{"compound": "a-Zr62Ti16Co14Ta8", "method": "ML-DFT (r2SCAN)", "remark": "a learned potential made the glass", "density [g/cm^3]": 7.23}
{"compound": "non-crystalline Zr0.52Hf0.27Sr0.21O0.804N0.658", "method": "ML-r²SCAN+rVV10", "remark": "a learned potential made the glass", "density [g/cm^3]": 6.33}